Learned estimates of DFT results (not simulated directly).

Sr3Mg5Ni2F20 (space group I4_1/a, tetragonal) | ML-HSE | predicted smallest direct band-gap energy Eg,dir: 6.73 eV
Bi2Ti4O11 (space group C2/m, monoclinic) | ML-GW (G₀W₀@r²SCAN) | predicted smallest direct band-gap energy Eg,dir: 4.04 eV
InNbSN2 (space group P-1, triclinic) | ML-r²SCAN | predicted smallest direct band-gap energy Eg,dir: 1.35 eV
Ba3Y2O6 (space group P21) | ML-HSE | predicted smallest direct band-gap energy Eg,dir: 4.42 eV
NaLiMgTiTe4 (space group I-4) | ML-HSE | predicted smallest direct band-gap energy Eg,dir: 2.07 eV
B2H17Pd2C10N3 (space group R3m, rhombohedral) | ML-HSE | predicted smallest direct band-gap energy Eg,dir: 3.61 eV
Ca4ZnBr10 (space group R-3m, rhombohedral) | ML-HSE | predicted smallest direct band-gap energy Eg,dir: 4.57 eV
C9H13N5Te3 (space group P-1, triclinic) | ML-r²SCAN+rVV10 | predicted smallest direct band-gap energy Eg,dir: 1.58 eV
Tl2YScS4 (space group P2/m) | ML-HSE | predicted smallest direct band-gap energy Eg,dir: 2.36 eV
CaYCuSe2O (space group Cmcm, orthorhombic) | ML-HSE | predicted smallest direct band-gap energy Eg,dir: 2.43 eV
(NO2)VF6 (space group Cmmm, orthorhombic) | ML-HSE06+D3 | predicted smallest direct band-gap energy Eg,dir: 5.15 eV
TlNaAl2Br8 (space group R-3, rhombohedral) | ML-r²SCAN+rVV10 | predicted smallest direct band-gap energy Eg,dir: 4.86 eV
MgGdGaO4 (space group I4mm, tetragonal) | ML-HSE | predicted smallest direct band-gap energy Eg,dir: 5.12 eV
Ge3Te2S6 (space group Cccm) | ML-r²SCANh | predicted smallest direct band-gap energy Eg,dir: 1.58 eV
Ca2W3O8 (space group R3m, rhombohedral) | ML-HSE | predicted smallest direct band-gap energy Eg,dir: 2.25 eV
Na2Sc2US6 (space group C2/m, monoclinic) | ML-HSE | predicted smallest direct band-gap energy Eg,dir: 2.54 eV
PtZr2O6 (space group R-3m, rhombohedral) | ML-r²SCAN | predicted smallest direct band-gap energy Eg,dir: 2.14 eV
Ge16H17IO5S (space group Pnma, orthorhombic) | ML-r²SCAN+rVV10 | predicted smallest direct band-gap energy Eg,dir: 2.40 eV
LiSrGaF6 (space group P2_1/c, monoclinic) | ML-r²SCAN | predicted smallest direct band-gap energy Eg,dir: 7.46 eV
NaV2O4 (space group Imma) | ML-r²SCAN+U | predicted smallest direct band-gap energy Eg,dir: 0.58 eV
LiAl4BO8 (space group F-43m, cubic) | ML-HSE | predicted smallest direct band-gap energy Eg,dir: 7.95 eV
KCu3Se2 (space group C2/m) | ML-r²SCANh | predicted smallest direct band-gap energy Eg,dir: 1.14 eV
Cu2HF3 (space group P4/nmm, tetragonal) | ML-r²SCAN+U | predicted smallest direct band-gap energy Eg,dir: 2.08 eV
Ca2MnPuO6 (space group R-3, rhombohedral) | ML-HSE | predicted smallest direct band-gap energy Eg,dir: 2.19 eV
TiW2O8 (space group P2_13, cubic) | ML-r²SCANh | predicted smallest direct band-gap energy Eg,dir: 4.27 eV
beta-Li3AsO4 | ML-HSE | predicted smallest direct band-gap energy Eg,dir: 6.68 eV
Sr5FeH11Br (space group P1, triclinic) | ML-HSE | predicted smallest direct band-gap energy Eg,dir: 3.59 eV
Ta4Nb9Cu3O34 (space group R-3m, rhombohedral) | ML-r²SCAN+rVV10 | predicted smallest direct band-gap energy Eg,dir: 0.90 eV
Mg3CdSe4 (space group Pmn2_1, orthorhombic) | ML-HSE06+D3 | predicted smallest direct band-gap energy Eg,dir: 3.21 eV
K2MgP4O12 (space group Cc, monoclinic) | ML-HSE | predicted smallest direct band-gap energy Eg,dir: 7.37 eV
Cs2KSnOF5 (space group I4mm, tetragonal) | ML-r²SCAN | predicted smallest direct band-gap energy Eg,dir: 4.03 eV
Lu6Zr4O17 (space group P2/c, monoclinic) | ML-r²SCAN | predicted smallest direct band-gap energy Eg,dir: 4.52 eV